ML-r²SCAN with HSE06 band edges predicts that a F dopant on an O site (FO) in inverse spinel MgGa2O4 in P4_122, tetragonal (in the growth that favours it most) (remark: further charges may be stable) has a formation energy with Fermi level in mid gap of -0.45 eV.
ML-r²SCAN with HSE06 band edges predicts that an Au dopant on a Sn site (AuSn) in SnTa2O6 in C2/c, monoclinic (in the growth that favours it most) (remark: further charges may be stable) has a formation energy with Fermi level in mid gap of 1.62 eV.
ML-r²SCAN with HSE06 band edges gives Al vacancy in Al3GaP4 in P-43m (in the growth that favours it most) (remark: further charges may be stable) a formation energy with Fermi level in mid gap of 3.64 eV.
an ML model of the study of a defect (r²SCAN, against HSE06's band edges) gives a H interstitial (H(i)) in YScAl2O6 in Pmn2_1, orthorhombic (remark: further charges may be stable) a defect's formation energy in mid-gap, under the growth that favours it of 2.06 eV.
ML-r²SCAN+rVV10 with HSE06 band edges gives a native N interstitial (N(i)) in C3H3NOS2 in P2_1/c, monoclinic (in the growth that favours it most) (remark: further charges may be stable) a formation energy with Fermi level in mid gap of 2.42 eV.
ML-r²SCAN with HSE06 band edges predicts that a vacant Ca site (VCa) in Ca2GaNbO6 in Fm-3m, cubic (in the growth that favours it most) (remark: further charges may be stable) has a formation energy with Fermi level in mid gap of 0.49 eV.
ML-r²SCAN+rVV10 with HSE06 band edges predicts that interstitial H in AsO2 in Pnma (in the growth that favours it most) (remark: further charges may be stable) has a formation energy with Fermi level in mid gap of 1.12 eV.
ML-r²SCAN with HSE06 band edges predicts that a Ca dopant on a Sr site (CaSr) in SrSnTeO6 in P312, trigonal (in the growth that favours it most) (remark: further charges may be stable) has a formation energy with Fermi level in mid gap of 0.28 eV.
ML-r²SCAN with HSE06 band edges gives an O dopant on a S site (OS) in Ag2Ga2SeS3 in C2, monoclinic (in the growth that favours it most) (remark: further charges may be stable) a formation energy with Fermi level in mid gap of 0.70 eV.
ML-r²SCAN with HSE06 band edges gives a Pb dopant on a Tl site (PbTl) in KTlO2 in R-3m, rhombohedral (in the growth that favours it most) (remark: further charges may be stable) a formation energy with Fermi level in mid gap of -0.77 eV.
an ML model of the study of a defect (r²SCAN, against HSE06's band edges) gives a Zn dopant on a C site (ZnC) in CPbO4 in Cmmm, orthorhombic (remark: further charges may be stable) a defect's formation energy in mid-gap, under the growth that favours it of 3.23 eV.
ML-r²SCAN+rVV10 with HSE06 band edges gives a Mg dopant on a Cu site (MgCu) in Cu2SiTe3S2 in Cc, monoclinic (in the growth that favours it most) (remark: further charges may be stable) a formation energy with Fermi level in mid gap of 1.08 eV.
ML-r²SCAN+rVV10 with HSE06 band edges gives interstitial Te in Sr9Bi2Te6 in Cmc21 (in the growth that favours it most) (remark: further charges may be stable) a formation energy with Fermi level in mid gap of 1.59 eV.
ML-r²SCAN with HSE06 band edges predicts that an In dopant on a Zn site (InZn) in ZnCO3 in R-3c, rhombohedral (in the growth that favours it most) (remark: further charges may be stable) has a formation energy with Fermi level in mid gap of 0.23 eV.
ML-r²SCAN with HSE06 band edges gives interstitial O in Ba2SrLiTaO6 in P-42m (in the growth that favours it most) (remark: further charges may be stable) a formation energy with Fermi level in mid gap of 1.36 eV.
ML-r²SCAN+rVV10 with HSE06 band edges gives a N dopant on a S site (NS) in BeZnCu2GeS5 in P-1, triclinic (in the growth that favours it most) (remark: further charges may be stable) a formation energy with Fermi level in mid gap of 1.84 eV.
an ML model of the study of a defect (r²SCAN, against HSE06's band edges) gives a Co interstitial (Co(i)) in Zr2Ir2SbAs in Pm, monoclinic (remark: further charges may be stable) a defect's formation energy in mid-gap, under the growth that favours it of 2.56 eV.
ML-r²SCAN with HSE06 band edges predicts that a vacant O site (VO) in double perovskite Ca2InNbO6 (in the growth that favours it most) (remark: further charges may be stable) has a formation energy with Fermi level in mid gap of 0.88 eV.
ML-r²SCAN with HSE06 band edges gives Se on the S site (SeS) in La4SeS5 in C2/m, monoclinic (in the growth that favours it most) (remark: further charges may be stable) a formation energy with Fermi level in mid gap of -0.04 eV.
an ML model of the study of a defect (r²SCAN, against HSE06's band edges) gives a S interstitial (S(i)) in Zn2SnO4 in Imma, orthorhombic (remark: further charges may be stable) a defect's formation energy in mid-gap, under the growth that favours it of 2.94 eV.
ML-r²SCAN with HSE06 band edges gives a Sn dopant on a F site (SnF) in LiTaF6 in R-3, rhombohedral (in the growth that favours it most) (remark: further charges may be stable) a formation energy with Fermi level in mid gap of 1.88 eV.
ML-r²SCAN+rVV10 with HSE06 band edges gives Si on Te's site in CaCdTe2 in Cm (in the growth that favours it most) (remark: further charges may be stable) a formation energy with Fermi level in mid gap of 3.00 eV.
ML-r²SCAN with HSE06 band edges predicts that K vacancy in K3Ag3As2 in R-3m (in the growth that favours it most) (remark: further charges may be stable) has a formation energy with Fermi level in mid gap of 0.56 eV.
ML-r²SCAN with HSE06 band edges predicts that O on As's site in LaAs2 in Cc (in the growth that favours it most) (remark: further charges may be stable) has a formation energy with Fermi level in mid gap of 1.78 eV.